compound & space group & case & functional & work function [eV] \\
\hline
tetragonal Tb₆TmSi₃NiGe₄(1 0 1) slab & I4mm, #107 & - & ML-r2SCAN & 3.6 \\
La2IrPdSi4 & Amm2 & (021) surface & ML-r2SCAN & 3.7 \\